# Surrogate-model predictions for possibly hypothetical materials (not first-principles results)

Calculations on Ba₇RhTa₁₆S₄₈ in P3̄1m, #162 with ML-GGA-PBEsol yield an estimated bandgap of 0.00 eV.
Calculations on Y₆CuGa₂ in P6̄2m, #189 with ML-r²SCAN yield an estimated bandgap of 0.00 eV.
With ML-r2SCAN+rVV10, we obtain for Ba₆Al₃Cu₁₃Au in C2/m, #12 an estimated bandgap of 0.00 eV.
With ML-r²SCAN, we obtain for Ho2Pd3B2 in C2/m (remark: 4f levels left out) an estimated bandgap of 0.00 eV.
With ML-r2SCAN+rVV10, we obtain for B₅SbN₄ in P2₁, #4 an estimated bandgap of 0.83 eV.
With ML-r²SCAN, we obtain for La₆GaSr in Cmcm, #63 an estimated bandgap of 0.00 eV.
Calculations on Ag₂BeGeS₄ in I4̄, #82 with ML-TASK yield an estimated bandgap of 2.67 eV.
With ML-r²SCAN, we obtain for La₅Mn₃Zn₇Pt₇ in I4/mmm, #139 an estimated bandgap of 0.00 eV.